Estimates for ideal, clean interfaces

compound & method & remark & work of separation [J/m²] \\
\hline
cubic ScAs(100)/half-Heusler TaRuSb(100) & ML-estimated r²SCAN+rVV10 & this method failed a lab check: work of separation & 1.7 \\
tetragonal Ti₃Ge(110)/bcc Ra(110) & ML-estimated r²SCAN+rVV10 & - & 1.36 \\